# Machine-learning estimates for possibly hypothetical materials (not calculations)

tetragonal TaHf14C [P4/mmm, no. 123]
functional: ML-DFT-r2SCAN
lowest bulk plasmon energy: 17.7 eV